ML-r²SCAN+rVV10 gives the ML SnSe/NiAl(110) interface an unrelaxed separation energy per unit area of 1.2 J m-2.

ML-r2SCAN gives Cd3Fe on amorphous HfO2 (remark: a learned potential made the glass; this method failed a lab check) an effective metal work function of 3.8 eV.

ML-r²SCAN+U gives Ba2PdMnAl2F14 (space group C2/c) a G of 31 GPa.

ML-r2SCAN predicts that BiMg2K2Sb (space group P4mm, tetragonal) (temperature: 300) has a Tr(κ_L)/3 of the isotopically pure material at 300 K (BTE, r2SCAN functional) of 2.5 W m⁻¹ K⁻¹.

an ML model of the study of adsorption in HSE06+D4 (starting from r²SCAN's structures) gives the (11-21) surface of NbFeZr (space group P-62m) a HSE06+D4 adsorption energy of nitrogen of -2.9 eV.

ML-HSE06 with spin–orbit coupling gives the Si0.28125Ge0.71875–Ge heterointerface, pseudomorphic on Si0.1875Ge0.8125(001) (remark: this method failed a lab check) a valence band offset E_v(Si0.28125Ge0.71875) − E_v(Ge) of -0.3 eV.

ML-r2SCAN gives Ti4Ba3RaO12 (space group P4/mmm, tetragonal) a hole effective mass of 1.9 m_0.

ML-r²SCAN+rVV10 with HSE06 band edges gives the ML HfSe2/AuAl2(111) interface (remark: this method failed a lab check) a Φ_Bn of 0.2 eV.